Estimated by a model fitted to DFT

Compound, Space group, System, Method, Result
monoclinic HfO2, P21/c, Nb_Hf-Zr_Hf complex, surrogate HSE06, binding energy (positive if they attract) (between neutral defects) 0 eV
wurtzite GaN, -, Ca_Ga-Y_Ga complex, surrogate HSE06, binding energy (positive if they attract) (Ca_Ga(-1) + Y_Ga(0) → Ca_Ga–Y_Ga(-1)) -0.07 eV
4H-SiC, -, Cl on C's site next to Sc on Si's site, ML-estimated HSE06, binding energy (Fermi level at the valence band's top) 1.81 eV
rutile SnO2, P42/mnm, Zr occupying one Sn site in the first coordination shell of Ga substituting for Sn, ML-predicted HSE06, binding energy for E_F pinned at mid-gap 0.1 eV